Approximate values from a learned model.

[ML-r²SCAN] CoAgTe4 in P2/m: elastic constant (C13) = 22 GPa
[ML-r²SCAN] Sr5GeSi2 in I4/mcm: elastic constant (C13) = 22 GPa